Approximate values: calculated results with some random noise added.

The approximate r²SCAN value of the rigid work of separation for largely disordered Be3Hf on amorphous Al2O3 with 7 O/nm² between them (remark: a learned potential made the glass) is 3.17 J/m2.
Method: approximate r²SCAN (VASP, on a learned potential's structure, cutoff ev: 450, mesh ang: 32, semicore: True); property: E_seg per defect; structure: a Σ9(114) tungsten grain boundary with phosphorus in interstice 1 and carbon in interstice 3; value: -2.41 eV.
The approximate HSE06 + spin-orbit coupling prediction for the hole barrier from the first layer into the second layer of the AlAs0.6875P0.3125–GaAs0.875Sb0.125 heterointerface (substrate: GaAs(001)) is about -0.75 eV.
For reference, the approximate HSE06 ε(+/0) − Ev for Ga on the Sn site in rutile SnO2 is about 0.38 eV.
The three-dimensional migration energy for vacancy-mediated As diffusion on the Si sublattice in NiSi2 (Fm-3m, No. 225, fluorite-type), according to approximate r²SCAN, is about 1.20 eV.
For cubic ZrOS(110) with a cubic YPd3(110) overlayer (remark: this method failed a lab check: work of separation), the work of separation W_sep expected from approximate r²SCAN+rVV10 is about 2.01 J/m2.
With approximate HSE06, the association energy for Sr(Hf)⁰ + Ti(Hf)⁰ -> (Sr(Hf)–Ti(Hf))⁰ (isolated defects minus complex) for a defect pair of Sr on the Hf site and Ti on the Hf site in ZrHfO4 (Pc, No. 7, modeled as an ordered alloy) (remark: the host may rearrange around Sr_Hf–Ti_Hf(0)) is 0.73 eV.
The predicted electron barrier from the bottom layer into the top layer for Mo0.5W0.5S2 on HfS2, using approximate r²SCAN+rVV10 with HSE06 band edges, is 0.53 eV.
